Surrogate-model predictions

| formula | method | remark | work of separation [J/m²] |
|---|---|---|---|
| I4/mmm In(101) on R-3m RbPrSe2(0001) | surrogate r2SCAN+rVV10 | this method failed a lab check: work of separation | 0.33 |
| VB(010) [Cmcm]/Mn2Au(001) [I4/mmm] stack | surrogate r2SCAN+rVV10 | - | 4.4 |
| Au(111) on a rutile-structured SiO2(100) substrate | surrogate r2SCAN+rVV10 | this method failed a lab check: a work of adhesion's change between two substrates | 0.39 |
| P6/mmm TaB2(0001) on P2/c GdTaO4(001) | surrogate r2SCAN+rVV10 | this method failed a lab check: work of separation | 2.02 |
| NbSb2(10-1) [C2/m]/GaSe(0001) [P-6m2] stack | surrogate r2SCAN+rVV10 | this method failed a lab check: work of separation | 0.26 |
| Fm-3m NbN(100) on I4/mcm Hf2Si(101) | surrogate r2SCAN+rVV10 | - | 3.38 |
| Lu(10-11) [P6_3/mmc]/ThS2(001) [Pnma] stack | surrogate r2SCAN+rVV10 | this method failed a lab check: work of separation | 2.19 |
| Pd2B(010) [Pnnm]/V2O5(001) [P2_1/m] stack | surrogate r2SCAN+rVV10 | this method failed a lab check: work of separation | 1.29 |
| FeCo(110) [Pm-3m]/YScO3(001) [Pnma] stack | surrogate r2SCAN+rVV10 | this method failed a lab check: work of separation | 1.79 |
| Ba3P2O8(0001) [R-3m]/Te2O5(10-1) [P2_1] stack | surrogate r2SCAN+rVV10 | - | 0.38 |
| FeNi3(110) [Pm-3m]/Ta2Se(001) [P4/nmm] stack | surrogate r2SCAN+rVV10 | - | 1.77 |
| PbTe(111) [Fm-3m]/TiO2(101) [P4_2/mnm] stack | surrogate r2SCAN+rVV10 | - | 0.37 |
| Tm(10-11) [P6_3/mmc]/Hf2N2S(0001) [P-3m1] stack | surrogate r2SCAN+rVV10 | this method failed a lab check: work of separation | 3.1 |
| Sb2Te(0001) [P-3m1]/TaSb2(20-1) [C2/m] stack | surrogate r2SCAN+rVV10 | - | 0.49 |
| ZrH2(101) [I4/mmm]/GdTaO4(010) [P2/c] stack | surrogate r2SCAN+rVV10 | this method failed a lab check: work of separation | 1.22 |
| CoB(210) [Pnma]/FePt(001) [P4/mmm] stack | surrogate r2SCAN+rVV10 | - | 4.53 |
| WC(10-11) [P-6m2]/SrAu2O4(112) [I4_1/a] stack | surrogate r2SCAN+rVV10 | this method failed a lab check: work of separation | 4.27 |
| Ag(001) on SiC(11−20) (4H structure) | surrogate r2SCAN+rVV10 | this method failed its lab check | 1.89 |
| LaZn5(10-10) [P6/mmm]/ThN(100) [Fm-3m] stack | surrogate r2SCAN+rVV10 | - | 1.88 |
| ScVO4(101) [I4_1/amd]/LaVO4(010) [P2_1/c] stack | surrogate r2SCAN+rVV10 | - | 1.08 |
| Co(0001) on a ZrSi2(001) substrate | surrogate r2SCAN+rVV10 | this method has passed no lab check, and failed one on pairs that react | 3.65 |
| R-3m RbLaS2(10-14) on F-43m CdS(110) | surrogate r2SCAN+rVV10 | - | 0.67 |
| Cd(0001) on a RuB2(110) substrate | surrogate r2SCAN+rVV10 | this method has passed no lab check, and failed one on pairs that react | 1.89 |
| Nd2O2Se(01-11) [P-3m1]/CaZnF4(101) [I4_1/a] stack | surrogate r2SCAN+rVV10 | - | 1.22 |